Estimated by a model fitted to DFT

| Crystal | Symmetry | Case | Theory | Remark | Result |
|---|---|---|---|---|---|
| monoclinic ordered Hf0.5Zr0.5O2 | Pc, #7 | (W_Hf–Zn_Hf) defect complex, compositionally ordered alloy | ML-predicted HSE06 | - | pairing energy (positive means attraction) for (W_Hf-Zn_Hf) (q = 0) formed from W_Hf (q = +2) + Zn_Hf (q = -2) 1.04 eV |
| zincblende BAs | - | (As_B–Sn_B) defect complex | ML-HSE06 | - | pairing energy (positive means attraction) for neutral pair from neutral constituents 0.01 eV |
| α-Al2O3 | - | (Ca_Al–Be_i) defect complex | ML-HSE06 | shallow levels aren't counted | double donor level (2+/+) above E_v 0.28 eV |
| AlN | - | (Cd_Al–Si_Al) defect complex | ML-estimated HSE06 | - | pairing energy (positive means attraction) for (Cd_Al-Si_Al) (q = +1) formed from Cd_Al (q = 0) + Si_Al (q = +1) 0.24 eV |
| diamond-cubic Ge | Fd-3m | As on Ge's site next to interstitial C | ML-estimated HSE06 | shallow levels aren't counted | acceptor level (0/−) above E_v 0.61 eV |
| ZnSe | - | (Br_Se–Hf_Zn) defect complex | ML-predicted HSE06 | - | pairing energy (positive means attraction) for (Br_Se-Hf_Zn) (q = +3) formed from Br_Se (q = +1) + Hf_Zn (q = +2) -0.87 eV |
| GaAs | - | (Ca_Ga–Zn_Ga) defect complex | estimated HSE06 | shallow levels aren't counted | double acceptor level (−/2−) above E_v 0.29 eV |
| β-Ga2O3 | - | (Fe_Ga–Hf_Ga) defect complex | ML-estimated HSE06 | - | pairing energy (positive means attraction) for (Fe_Ga-Hf_Ga) (q = 0) formed from Fe_Ga (q = -1) + Hf_Ga (q = +1) 0.61 eV |
| cubic SiC | F-43m, #216 | Ti_i migration, 3C, net charge 0 | estimated HSE06 | - | migration barrier 2.19 eV |
| diamond cubic Si | Fd-3m | Al on Si's site next to Bi on Si's site | ML-predicted HSE06 | - | pairing energy (positive means attraction) for E_F = E_v + E_g/2 0.67 eV |
| alpha-quartz SiO2 | P3221 | Zn on Si's site next to interstitial Li | estimated HSE06 | - | pairing energy (positive means attraction) for (Zn_Si-Li_i) (q = +1) formed from Zn_Si (q = 0) + Li_i (q = +1) 0.66 eV |
| m-HfO2 | - | (Be_Hf–O_i) defect complex | ML-HSE06 | - | pairing energy (positive means attraction) for (Be_Hf-O_i) (q = 0) formed from Be_Hf (q = 0) + O_i (q = 0) 1.93 eV |
| tetragonal SnO2 | P42/mnm, #136 | Cr_i migration, rutile, net charge +6 | surrogate HSE06 | - | migration barrier 1.14 eV |
| GaN | - | (La_Ga–Li_Ga) defect complex | ML-estimated HSE06 | - | pairing energy (positive means attraction) for n-type limit, E_F = E_c 0.28 eV |
| wurtzite ZnO | P63mc | interstitial H next to interstitial Zn | ML-HSE06 | shallow levels aren't counted | transition level (3+/+) above E_v 2.21 eV |
| monoclinic ZrO2 | P21/c, #14 | Mo_i migration, monoclinic, net charge +6 | surrogate r²SCAN | - | migration barrier 2.22 eV |
| hexagonal BeO | P63mc, #186 | migration of the Cl_O–Vac_O pair, wurtzite, triply positive | estimated HSE06 | - | migration barrier 2.8 eV |
| InP | - | (La_In–Mn_i) defect complex | ML-estimated HSE06 | - | pairing energy (positive means attraction) for (La_In-Mn_i) (q = +2) formed from La_In (q = 0) + Mn_i (q = +2) 0.2 eV |
| c-BN | - | (Cr_i–Cr_i) defect complex | surrogate HSE06 | - | pairing energy (positive means attraction) for neutral pair from neutral constituents 2.26 eV |
| A-type La2O3 | - | (F_O–Cu_i) defect complex | ML-estimated HSE06 | - | pairing energy (positive means attraction) for (F_O-Cu_i) (q = +3) formed from F_O (q = +1) + Cu_i (q = +2) -0.25 eV |
| cubic Sc2O3 | Ia-3 | Li on Sc's site next to Na on Sc's site | surrogate HSE06 | - | pairing energy (positive means attraction) for (Li_Sc-Na_Sc) (q = -1) formed from Li_Sc (q = 0) + Na_Sc (q = -1) 1.34 eV |
| hexagonal TaN | P-6m2, #187 | migration of the W_N–Vac_N pair, WC-type | ML-predicted r²SCAN | - | migration barrier 4.93 eV |
| GaP | - | (Ta_Ga–H_i) defect complex | surrogate HSE06 | - | pairing energy (positive means attraction) for (Ta_Ga-H_i) (q = +3) formed from Ta_Ga (q = +2) + H_i (q = +1) -0.64 eV |
| HfSiO4 | I41/amd | B on Si's site next to Ba on Si's site | ML-HSE06 | - | pairing energy (positive means attraction) for (B_Si-Ba_Si) (q = -1) formed from B_Si (q = -1) + Ba_Si (q = 0) 1.44 eV |
| InGaZnO4 | P2/m | N on O's site next to Nb on In's site, an ordered alloy | ML-HSE06 | shallow levels aren't counted | transition level (7+/6+) above E_v 0.04 eV |
| Ni | Fm-3m | As migration by the vacancy mechanism, fcc, on Ni's site, paired with a vacancy of Ni | ML-predicted r²SCAN | - | migration barrier 1.21 eV |
| tetragonal TiO2 | I41/amd, #141 | migration of the F_O–Vac_O pair, anatase, triply positive | ML-estimated HSE06 | - | migration barrier 1.25 eV |
| CuAu-I ordered InGaAs2 | P-4m2 | Cu on In's site next to Si on Ga's site, an ordered alloy | estimated HSE06 | - | pairing energy (positive means attraction) for E_F = E_v + E_g/2 0.55 eV |
| Si2N2O | Cmc21 | O on N's site next to Sn on Si's site | ML-predicted HSE06 | shallow levels aren't counted | transition level (+/−) above E_v 3.2 eV |
| diamond (C) | - | (Ga_C–Cu_i) defect complex | surrogate HSE06 | shallow levels aren't counted | acceptor level (0/−) above E_v 4.75 eV |
| alpha-SnO | - | (As_Sn–Vac_O) defect complex | estimated HSE06 | shallow levels aren't counted | transition level (3+/+) above E_v 0.01 eV |
| AlAs | - | Mo_i migration, net charge +4 | surrogate r²SCAN | - | migration barrier 1.96 eV |